Estimates, from a fitted model

For each compound: ML-estimated volume modulus [GPa]; ML-estimated volume per atom V₀ [Å³]; ML-estimated Debye temperature [K]; ML-estimated enthalpy of formation [eV/atom]
CMo (No. 187) is 357 10.2 784 -0.21
Sr0.0162Mg0.069Ca0.0648Al1.9Si3Fe2.925O12 is 178 9.6 714 -2.76
Cs3Dy2Cl9 is 17.9 32 166 -2.57
EuZn3Co2 is 83 16.6 267 -0.24
Ho2Si2S7 is 53 22 288 -1.53
Ni3Mg is 133 12.4 396 -0.16
SmSn12Ru4 is 100 22 255 -0.29
NdMn0.25Y0.75O3 is 153 13.9 435 -3.60
LuSe2 is 80 22 221 -1.62
BiO3Tm is 90 14.8 289 -2.56
NaErW2O8 is 117 12.4 327 -2.68
FeIO is 35.0 21 211 -1.05
TiMn3AlVGa is 120 14.0 479 -0.35
Ni5PdRh is 191 12.0 393 -0.03
Zr0.8Ge0.2O2 is 217 11.0 525 -3.43
ZrRh2 is 205 16.0 330 -0.68